Machine-learning estimates, not calculations

estimated r²SCAN+rVV10 gives Pm-3m AuZn(100) on P-3m1 SrMg2N2(10-11) (remark: this method failed a lab check: work of separation) a work of separation of 1.37 J m-2.

estimated r²SCAN+rVV10 predicts that a film of cesium dichloroiodide (10-11) on Bi2OS2 (001) has a work of separation of 0.27 J m-2.

estimated r²SCAN+rVV10 gives P6/mmm MgB2(0001) on F-43m ZnSe(110) (remark: this method failed a lab check: work of separation) a work of separation of 1.18 J m-2.

estimated r²SCAN+rVV10 predicts that a film of tin (101) on LaGa2 (10-11) has a work of separation of 1.6 J m-2.

estimated r²SCAN+rVV10 gives a film of silver hexafluorotantalate (001) on lithium chloride (100) a work of separation of 0.51 J m-2.

estimated r²SCAN+rVV10 predicts that a film of LaRh (010) on dititanium oxide (0001) has a work of separation of 3 J m-2.

estimated r²SCAN+rVV10 predicts that C2/m Pt3Si(10-1) on P63/mmc Ru(10-10) has a work of separation of 4.17 J m-2.

estimated r²SCAN+rVV10 predicts that a film of zinc tin phosphide (100) on strontium titanate (110) has a work of separation of 0.67 J m-2.